Values estimated by a neural network for possibly hypothetical materials.

Calculations on TaHf$_2$Si$_2$C [#123] with ML-r2SCAN yield a reflectance at a wavelength of 633 nm of 51.3 %.
Calculations on Ca$_3$Ag$_8$Zn$_3$ [#71] with ML-r2SCAN yield a VLT (10 nm film) of 36.8 %.
With ML-r2SCAN, we obtain for LaMg3Zr4Ir4 [Pnma] a ρ·λ of 24.3 ×10⁻¹⁶ Ω m².
Calculations on LiFe$_4$CuO$_4$(CO$_3$)$_2$ [#1] with ML-r2SCAN yield a hydrostatic charge coefficient d$_h$ (absolute value) of 3.28 pC/N.
Calculations on Na$_2$CsPaO$_4$ [#121] with ML-r2SCAN yield a conduction-band effective mass parallel to the ab plane of 9.7 m_e.
Calculations on Ni3B7O13I [F-43c] with ML-r2SCAN+U and HSE06 yield a maximum piezoelectric strain constant in shear of 33.4 pC/N.
Calculations on La$_3$SbSe$_3$ [#161] with ML-r2SCAN yield an optical anisotropy Δn of 0.048.
With ML-r2SCAN+rVV10, we obtain for SrCaSb$_2$As [#71] an Im ε$_{inter}$ at ħω = 5 eV of 7.66.